A fitted model's guesses for known or invented materials (not simulated directly)

formula  space group  system  theory  remark  result
Ag3OI  R3, No. 146  -  ML-r2SCAN meta-GGA  without LO-TO splitting  maximum zone-center phonon frequency (no LO-TO splitting) 387 cm⁻¹
BL CdF(OH)  -  -  ML-r2SCAN+rVV10  this method failed a lab check  work of separation 0.547 J/m2
Na7AgBi8Se14S2  Pc  (10-2) surface, from the bulk band edges  ML-HSE06 hybrid DFT  -  ionization energy 5.12 eV
Hf3Ta8MoN12  I4/mmm, No. 139  (112) face  an ML model of the study of adsorption in HSE06 (starting from r2SCAN's structures)  -  sulfur adsorption energy calculated with the HSE06 hybrid functional -2.47 eV
CaSe(100)/Ca2Ge(100), fit 2  -  -  ML-r2SCAN+rVV10 with HSE06 band edges  -  valence-band edge of CaSe above that of Ca2Ge -2.39 eV
Zr26MoO54  Fm-3m, No. 225  (111) face  ML-r2SCAN meta-GGA  -  surface energy γ 1.18 J/m2
Rb3Y3Se4S2  Cmcm  Y on Rb's site, in the growth that favours it most  ML-r2SCAN+rVV10 with HSE06 band edges  further charges may be stable  midgap formation energy -0.04 eV
Y2CTe  C2/m, No. 12  (11-3) face  ML-r2SCAN meta-GGA  -  work function Φ 3.44 eV
BaCaSi4  Pbam  (010) surface  an ML model of the study of adsorption in HSE06+D4 (starting from r2SCAN+rVV10's structures)  -  energy of adsorption of CO from the D4-corrected HSE06 hybrid functional -0.75 eV
In7AlP8  F-43m  Mg on In's site  ML-r2SCAN+rVV10 with HSE06 band edges  further charges may be stable  (0/-) thermodynamic transition level above the valence band edge 0.05 eV
amorphous As58S32Se10  -  -  an ML model of a learned potential  -  mass density (ρ) 3.64 g/cm³
La3Ni4B4C3  I4/mmm, No. 139  (103) face  ML-r2SCAN meta-GGA  -  work function Φ 3.14 eV
DyPtIn  P-62m  (11-21) surface  an ML model of the study of adsorption in HSE06+D4 (starting from r2SCAN's structures)  -  H adsorption energy (HSE06+D4) -0.64 eV
Rb2Sn4TeI8  I4/m, No. 87  -  ML-HSEsol  without LO-TO splitting  maximum zone-center phonon frequency (no LO-TO splitting) 149 cm⁻¹
SiO2/HfO2 (amorphous, oxide dipole layer with Ga/Y = 75/25)  -  -  ML-r2SCAN meta-GGA  a learned potential made the glass; this method failed a lab check; the HfO2 is largely crystalline  ΔV_th -0.034 V
NbAu2(11-20) on Si(111)  -  -  ML-r2SCAN+rVV10  this method failed a lab check  work of separation 3.14 J/m2